This document contains no calculations or measurements, only machine-learned estimates of what each named method would give. Some random noise has been added.

Our ML-estimated r²SCAN+rVV10 estimate of the relaxed work of separation for Ni(001) deposited over phosphorus at 6.2 atoms per nm² on Y2SiO5(001) (X2 oxyorthosilicate structure) (remark: this method failed a lab check: a work of adhesion's change between two substrates) is 0.9 J m⁻².
In the case of the Pb(111)-on-MgO(110) (rock salt structure) interface carrying chlorine at 2.7 atoms per nm² (remark: this method failed a lab check: a work of adhesion's change between two substrates), the interfacial work of separation from ML-estimated r²SCAN+rVV10 is 1.23 J m⁻².
The ML-estimated r²SCAN+rVV10 relaxed interfacial work of separation for W(110) in contact with Sr-terminated SrVO3(001) (cubic perovskite structure) across an interface containing a sheet density of 1.3e15 hydrogen atoms per cm² (remark: this method has passed no lab check, and failed one on pairs that react) is about 0.5 J m⁻².
The predicted relaxed work of separation for the Al(111)/TiSi2(010) (C49 structure) interface with carbon at a coverage of 0.83 ML (remark: not checked against measurements), using ML-estimated r²SCAN, is about 1.26 J m⁻².
The value we adopt for the ML-estimated r²SCAN+rVV10 work of separation (relaxed, with the impurity staying on whichever surface gives the lower energy) of Ag(001) on TiN(110) (rock salt structure) with 11.9 carbon atoms per square nanometre trapped beneath the film (remark: this method has passed no lab check, and failed one on pairs that react) is about 1.78 J m⁻².
For a system consisting of Ce(001) bonded to Zr-terminated ZrB2(0001) (aluminium diboride structure) with carbon at an areal density of 3.8 nm^-2 in between (remark: this method has passed no lab check, and failed one on pairs that react), the ML-estimated r²SCAN+rVV10 separation energy per unit area (after relaxation, impurity kept on the side that minimizes the energy) is about 3.2 J m⁻².
Based on ML-estimated r²SCAN+rVV10, the relaxed separation work for YOF(0001) (rhombohedral oxyfluoride structure) coated with Co(0001), with 1.3e15 atoms/cm² of fluorine at the boundary (remark: this method failed a lab check: a work of adhesion's change between two substrates) is estimated at 0.3 J m⁻².
If you need the work of separation for V-terminated V3Si(001) (A15 structure) coated with W(110), with 10.3 atoms of hydrogen per square nanometre at the boundary (remark: not checked against measurements), ML-estimated r²SCAN gives about 3.1 J m⁻².
If ML-estimated r²SCAN is used for AgMg(110) deposited over 1.1e15 oxygen atoms per square centimetre on N-terminated Ta2N(11-21) (ε-Fe2N structure) (remark: not checked against measurements), the resulting work of separation (relaxed, with the impurity staying on whichever surface gives the lower energy) is 1.5 J m⁻².
Property: relaxed separation work; system: a layer of Co(0001) on a substrate of Pt-terminated PtCoO2(0001) (delafossite structure) with fluorine impurities at 6.3e14 cm⁻² sandwiched between them (remark: this method has passed no lab check, and failed one on pairs that react); ML-estimated r²SCAN+rVV10 value: 2.3 J m⁻².
The separation energy per unit area (after relaxation, impurity kept on the side that minimizes the energy) for Mo(110) on TaN-terminated Ta2N(10-11) (ε-Fe2N structure) with sulfur impurities at 1.1e15 cm⁻² between them (remark: not checked against measurements), according to ML-estimated r²SCAN, is about 1.3 J m⁻².
